ML-r²SCAN+rVV10 predicts that Ca<sub>3</sub>Bi<sub>2</sub>S<sub>6</sub> [R-3m] has an upper limit of the phonon spectrum of 331 1/cm.
ML-DFT-r2SCAN gives ScHf2C2 [P-3m1] an upper limit of the phonon spectrum of 632 1/cm.
ML-DFT-r2SCAN predicts that platinum dialuminide [Fm-3m] has an upper limit of the phonon spectrum of 331 1/cm.
ML-r²SCAN+U gives NiTiC3 [Pnma] an upper limit of the phonon spectrum of 1510 1/cm.
ML-DFT-r2SCAN predicts that Ru2O5 [C2/m] has an upper limit of the phonon spectrum of 853 1/cm.
ML-r²SCAN+U predicts that SrNiCr<sub>2</sub>O<sub>8</sub> [R-3] has an upper limit of the phonon spectrum of 995 1/cm.
ML-DFT-r2SCAN predicts that C8H6N4 [P-1] has an upper limit of the phonon spectrum of 3336 1/cm.
ML-DFT-r2SCAN predicts that Cd<sub>4</sub>Be<sub>3</sub>Si<sub>3</sub>O<sub>12</sub>Se [P-43n] has an upper limit of the phonon spectrum of 1038 1/cm.